Estimated by a model fitted to DFT

Crystal; Space group; System; Theory; Remark; Result
sapphire (Al₂O₃); -; zinc dopant on an aluminum site next to an iron dopant on an aluminum site; ML-predicted hybrid DFT (HSE06); -; binding energy of the complex (neutral pair from neutral constituents, positive means attraction) 0.78 eV
sinoite (Si₂N₂O); -; magnesium dopant on a silicon site next to a gallium dopant on a silicon site; ML-hybrid DFT (HSE06); -; binding energy of the complex ((Ga_Si-Mg_Si)′ formed from Ga_Si′ + Mg_Si×, positive means attraction) 0.5 eV
monoclinic HfO₂; -; copper dopant on a hafnium site next to a barium dopant on a hafnium site; surrogate hybrid DFT (HSE06); -; binding energy of the complex ((Ba_Hf-Cu_Hf)′′ formed from Ba_Hf′ + Cu_Hf′, positive means attraction) 1.69 eV
4H-SiC; -; niobium dopant on a carbon site next to a boron dopant on a carbon site; estimated hybrid DFT (HSE06); -; binding energy of the complex ((B_C-Nb_C)•• formed from B_C× + Nb_C••, positive means attraction) 0.98 eV
HfZrO4; Pc; Ga on Hf's site next to Si on O's site, an ordered alloy; surrogate hybrid DFT (HSE06); -; binding energy of the complex ((Ga_Hf-Si_O)••• formed from Ga_Hf′ + Si_O••••, positive means attraction) 2.92 eV
Si; -; interstitial cobalt atom next to tellurium on a lattice site; ML-estimated hybrid DFT (HSE06); shallow levels aren't counted; (2+/+) thermodynamic transition level above the valence band edge 0.33 eV
rutile GeO₂; P4₂/mnm; silicon dopant on a germanium site next to an aluminum dopant on a germanium site; ML-hybrid DFT (HSE06); -; binding energy of the complex (neutral pair from neutral constituents, positive means attraction) 0.14 eV
MgO; -; tin dopant on a magnesium site next to an aluminum dopant on a magnesium site; ML-predicted hybrid DFT (HSE06); shallow levels aren't counted; (+/0) thermodynamic transition level below the conduction band edge 0.61 eV
α-quartz SiO₂; -; interstitial copper atom next to a gallium dopant on an oxygen site; ML-estimated hybrid DFT (HSE06); shallow levels aren't counted; (4+/3+) thermodynamic transition level below the conduction band edge 6.92 eV
GaAs; -; carbon dopant on an arsenic site next to a silver dopant on a gallium site; surrogate hybrid DFT (HSE06); shallow levels aren't counted; (-/2-) thermodynamic transition level above the valence band edge 0.47 eV
InP; -; phosphorus vacancy defect next to a nitrogen dopant on a phosphorus site; estimated hybrid DFT (HSE06); shallow levels aren't counted; (+/-) thermodynamic transition level below the conduction band edge 0.28 eV
wurtzite AlN; P63mc; interstitial Cl next to interstitial H; surrogate hybrid DFT (HSE06); -; binding energy of the complex ((Clᵢ-Hᵢ)•• formed from Clᵢ• + Hᵢ•, positive means attraction) -0.04 eV